# Predictions of a model fitted to DFT for possibly hypothetical materials

ML-r2SCAN+rVV10 gives Zn(0001) on Nb2C(0001) (anti-CdI2 structure) (remark: this method failed a lab check) an interface separation energy of 3.4 J/m^2.